Neural-network predictions for possibly hypothetical materials:

* Ba18MnS9Br2N8 (P42/mmc): ML-r2SCAN+rVV10 hole effective mass m<sub>h</sub>* 2.23 m0
* RuAsS (P21/c): ML-DFT (r2SCAN) hole effective mass m<sub>h</sub>* 1.09 m0
* orthorhombic SrPdF<sub>4</sub> (Fddd): ML-DFT (r2SCAN) hole effective mass m<sub>h</sub>* 9.5 m0
* In3MoS6 (P-1): ML-DFT (r2SCAN) hole effective mass m<sub>h</sub>* 3.12 m0
* orthorhombic Ca<sub>2</sub>GeS<sub>3</sub> (Immm): ML-DFT (r2SCAN) hole effective mass m<sub>h</sub>* 0.46 m0
* triclinic TiTaVO<sub>6</sub> (P-1): ML-DFT (r2SCAN) hole effective mass m<sub>h</sub>* 14.4 m0
* orthorhombic Mn<sub>2</sub>AsCl (Pmma): ML-r2SCAN+rVV10 hole effective mass m<sub>h</sub>* 0.72 m0
* orthorhombic CoZr<sub>2</sub>O<sub>5</sub> (Cmcm): ML-r2SCAN+U hole effective mass m<sub>h</sub>* 8.0 m0
* triclinic SmZn<sub>2</sub>VO<sub>6</sub> (P-1): ML-DFT (r2SCAN) hole effective mass m<sub>h</sub>* 3.3 m0
* monoclinic Bi<sub>2</sub>Be<sub>3</sub>Se<sub>8</sub> (C2/m): ML-r2SCAN+rVV10 hole effective mass m<sub>h</sub>* 0.53 m0
* orthorhombic AlGe<sub>3</sub>N<sub>5</sub> (Pmn2<sub>1</sub>): ML-DFT (r2SCAN) hole effective mass m<sub>h</sub>* 1.60 m0
* triclinic C<sub>14</sub>H<sub>13</sub>P<sub>3</sub> (P-1): ML-r2SCAN+rVV10 hole effective mass m<sub>h</sub>* 6.4 m0
* triclinic Rb<sub>3</sub>FeHgBi<sub>2</sub>Cl<sub>23</sub> (P-1): ML-r2SCAN+rVV10 hole effective mass m<sub>h</sub>* 8.1 m0
* Ga(NH3)2Se4 (P-1): ML-r2SCAN+rVV10 hole effective mass m<sub>h</sub>* 2.28 m0
* SnPO4 (I-4): ML-DFT (r2SCAN) hole effective mass m<sub>h</sub>* 4.6 m0
* monoclinic OsSi<sub>2</sub>P<sub>4</sub> (Pc): ML-DFT (r2SCAN) hole effective mass m<sub>h</sub>* 0.79 m0